formula; space group; method; elastic stiffness constant C12 [GPa]
TiPt5Zn2; P4/mmm; ML-r²SCAN; 166
Ga₃In₈Ba₃; No. 12; ML-r²SCAN; 31
Ag₅Cr₁₅Y₃₂Sb₄; No. 123; ML-r²SCAN; 34
NaTiGe₅Rh₂; No. 83; ML-r²SCAN; 66
Au₃AlTi₄; No. 194; ML-r²SCAN; 114
TaMo2Te6; C2/m; ML-r²SCAN+rVV10; 18
PuBN₂; No. 167; ML-r²SCAN; 110
Tb₃Ti₂H₃PtO₁₂; No. 2; ML-r²SCAN; 79
CH₂LiF; No. 4; ML-r²SCAN+rVV10; 15
InSrGe₄N₇; No. 186; ML-r²SCAN; 111
InBa₃Te₂O₉; No. 164; ML-r²SCAN; 84
Ru₂Pd₅Sn₂V₃Mn; No. 65; ML-r²SCAN; 116
Ba2ErCr4O8; Cmmm; ML-r²SCAN; 84
La3PtGe2; Pnma; ML-r²SCAN; 46
CuSn₂SbS₄; No. 121; ML-r²SCAN; 39
Sr4ZnNb3O12; Im-3m; ML-r²SCAN; 106
Rh₂Co₁₈Ga₉Ta₃Sc₈Sr₆; No. 156; ML-r²SCAN; 58
DyFe₉BRh₁₆; No. 139; ML-r²SCAN; 150
Ga₄Ru₄Mg₃; No. 217; ML-r²SCAN; 94
Ba2LaInBi4; P2/m; ML-r²SCAN+rVV10; 25
Au₂Se₃; No. 148; ML-r²SCAN; 31
In₂Mg₂Tb; No. 139; ML-r²SCAN; 35
HfSnF₆; No. 2; ML-r²SCAN+U; 4
Ge₂InP; No. 122; ML-r²SCAN; 45
AlRu₂YSi; No. 129; ML-r²SCAN; 136
In₂Ni₃Zr; No. 164; ML-r²SCAN; 114
AlBiCa₄; No. 123; ML-r²SCAN; 15
Cr₅Zr₄; No. 12; ML-r²SCAN; 52
In₃Mg₄Nb; No. 139; ML-r²SCAN; 34
SrCa₃P₄Ru₂; No. 122; ML-r²SCAN; 47
Bi₂LiO₃F; No. 11; ML-r²SCAN; 33
Bi₄Ca₄Ba₅B₄S₉; No. 139; ML-r²SCAN+rVV10; 30